The (101) face of Ti5Co6Cu [Immm] was studied in ML-RPBE, where its RPBE adsorption energy of H equals -0.71 eV. Within ML-r2SCAN+rVV10, Cr (110) on top of B-terminated aluminium diboride-structured TaB2 (0001) (remark: this method failed a lab check) is found to have an ideal work of separation (W_sep) of 4.60 J/m².